Surrogate-model predictions

4H-SiC (space group P63mc), Mn interstitial paired with substitutional Ti on the Si site at nearest-neighbour distance | surrogate HSE06 (remark: shallow levels aren't counted) | (0/-1) level measured from the valence band maximum 2.73 eV
HfO2 (space group P21/c), Y on Hf moving with a neighbouring V_Hf carrying total charge -5, monoclinic | ML-predicted r2SCAN | activation energy for migration 2.69 eV